ML-r²SCAN gives Na<sub>3</sub>NpV<sub>2</sub>Se<sub>6</sub> in No. 2 an electron effective mass m* of 7.3 m_0. ML-r²SCAN predicts that Gd<sub>3</sub>NS<sub>3</sub> in No. 31 has an electron effective mass m* of 0.80 m_0. ML-r2SCAN+rVV10 gives C<sub>2</sub>H<sub>5</sub>Se<sub>2</sub>Cl in No. 36 an electron effective mass m* of 1.01 m_0. ML-r2SCAN+U predicts that Ni2CoMoO6 in No. 12 has an electron effective mass m* of 3.6 m_0. ML-r²SCAN predicts that Na9Li3Ni4F24 in P21/c has an electron effective mass m* of 19.4 m_0. ML-r²SCAN gives Li<sub>3</sub>Y<sub>3</sub>NbH<sub>9</sub>O<sub>13</sub> in No. 1 an electron effective mass m* of 9.5 m_0. ML-r²SCAN predicts that Li<sub>5</sub>ReO<sub>6</sub> in No. 12 has an electron effective mass m* of 1.69 m_0. ML-r²SCAN predicts that SrCu<sub>2</sub>V<sub>2</sub>O<sub>8</sub> in No. 122 has an electron effective mass m* of 15.4 m_0. ML-r²SCAN gives La<sub>2</sub>WO<sub>6</sub> in No. 15 an electron effective mass m* of 6.4 m_0. ML-r2SCAN+rVV10 gives CsRbH2S2 in R3m an electron effective mass m* of 0.44 m_0. ML-r²SCAN gives Cd4Cu2S7 in P21/c an electron effective mass m* of 0.88 m_0. ML-r2SCAN+rVV10, without spin-orbit coupling, over all directions predicts that MgBeZn<sub>2</sub>S<sub>4</sub> in No. 121 has an electron effective mass m* of 0.276 m_0. ML-r2SCAN+rVV10 predicts that C<sub>6</sub>H<sub>10</sub>N<sub>3</sub>O<sub>11</sub>P<sub>2</sub>Pr in No. 15 has an electron effective mass m* of 12.7 m_0. ML-r2SCAN+rVV10 predicts that Mn<sub>2</sub>ZnO<sub>2</sub>Br<sub>2</sub> in No. 12 has an electron effective mass m* of 0.37 m_0. ML-r2SCAN+rVV10 predicts that C<sub>38</sub>H<sub>36</sub> in No. 2 has an electron effective mass m* of 4.7 m_0. ML-r2SCAN+U predicts that W<sub>5</sub>SbO<sub>18</sub>(NO<sub>2</sub>) in No. 8 has an electron effective mass m* of 1.14 m_0. ML-r2SCAN+rVV10 predicts that CsLi<sub>2</sub>BaBr<sub>5</sub> in No. 123 has an electron effective mass m* of 0.60 m_0. ML-r²SCAN predicts that KHg<sub>2</sub>Pt<sub>2</sub>Se<sub>5</sub> in No. 1 has an electron effective mass m* of 0.52 m_0. ML-r2SCAN+rVV10 predicts that Ba<sub>6</sub>Na<sub>12</sub>SnGe<sub>2</sub>Sb<sub>12</sub> in No. 9 has an electron effective mass m* of 0.57 m_0. ML-r2SCAN+rVV10 predicts that Ag<sub>2</sub>MgGeTe<sub>4</sub> in No. 121 has an electron effective mass m* of 0.161 m_0. ML-r2SCAN+U gives Mg<sub>30</sub>ZnCrO<sub>32</sub> in No. 123 an electron effective mass m* of 8.4 m_0. ML-r2SCAN+U gives Ba4SrMo3O12 in Immm an electron effective mass m* of 1.38 m_0. ML-r²SCAN predicts that Na<sub>2</sub>Tl<sub>3</sub>Sb<sub>4</sub>Te<sub>2</sub>F<sub>25</sub> in No. 143 has an electron effective mass m* of 2.42 m_0. ML-r²SCAN gives In<sub>3</sub>PaP<sub>2</sub>N<sub>8</sub> in No. 164 an electron effective mass m* of 3.3 m_0. ML-r2SCAN+rVV10 predicts that Cs<sub>4</sub>K<sub>4</sub>Al<sub>4</sub>S<sub>5</sub>O<sub>5</sub> in No. 2 has an electron effective mass m* of 0.41 m_0. ML-r²SCAN gives Sr<sub>2</sub>BiAsO<sub>6</sub> in No. 99 an electron effective mass m* of 0.44 m_0. ML-r2SCAN+rVV10 predicts that Tb<sub>12</sub>Cr<sub>4</sub>Fe<sub>2</sub>O<sub>27</sub> in No. 15 has an electron effective mass m* of 19.0 m_0. ML-r2SCAN+rVV10 predicts that Ag<sub>2</sub>ZnSnTe<sub>4</sub> in No. 150 has an electron effective mass m* of 0.124 m_0. ML-r²SCAN predicts that LiCdRhF<sub>6</sub> in No. 102 has an electron effective mass m* of 3.3 m_0. ML-r2SCAN+rVV10 predicts that C<sub>8</sub>H<sub>12</sub>CdCl<sub>2</sub>N<sub>6</sub>O<sub>6</sub> in No. 51 has an electron effective mass m* of 6.2 m_0. ML-r²SCAN gives ordered Si<sub>0.375</sub>Sn<sub>0.5</sub>Ge<sub>0.125</sub> in No. 160 an electron effective mass m* of 0.154 m_0. ML-r2SCAN+rVV10 gives S<sub>13</sub>H<sub>16</sub>FNO in No. 4 an electron effective mass m* of 4.6 m_0.